Machine-learning estimates, not calculations

Compound  Functional  Remark  Work per unit area to separate the interface into two free surfaces [J m⁻²]
TaN (11-20) [P-62m]/BeO2H2 (011) [P2_12_12_1]  ML-predicted r2SCAN+rVV10  this method failed a lab check: work of separation  0.5
IrGe4 (0001) [P3_121]/SrBiO3 (011) [P2_1/c]  ML-predicted r2SCAN+rVV10  this method failed a lab check: work of separation  1.6